Output of a DFT surrogate for possibly hypothetical materials:

NiGe on AlN(0001) | ML-r²SCAN | energy per unit interface area: 2.17 J/m²
Zn0.4375Cd0.1875Mg0.375Se0.5625Te0.4375/Ge heterojunction on a (110) ZnSe0.9375Te0.0625 substrate | ML-HSE06+SOC (remark: this method failed a lab check) | valence band step from Ge to Zn0.4375Cd0.1875Mg0.375Se0.5625Te0.4375: -1.08 eV
Lu3Ge4 (Cmcm, orthorhombic) | ML-r²SCAN | average linear thermal expansivity at T = 300 K: 12.8 ppm/°C
As0.39La0.36Ge0.25 glass | ML-r2SCAN with HSE06's shift (remark: a learned potential made the glass; this method failed a lab check) | predicted E_g (Tauc): 1.70 eV
InY3Se6 (Cmc21, orthorhombic), (110) slab, from the bulk band edges | ML-r²SCAN | IP: 5.86 eV
antimony sulfide (Pccn, orthorhombic), neutral sulfur vacancy (VS), S-rich conditions | ML-r²SCAN | defect formation energy: 1.50 eV
ordered Cs1.5K0.5MoO4 (P-3m1, trigonal), (01-11) slab, from the bulk band edges | ML-HSE06 | IP: 6.34 eV
ordered NiAl0.5Ga0.5CaO4 (Pmma, orthorhombic) | ML-r2SCAN+U | predicted band gap: 0.00 eV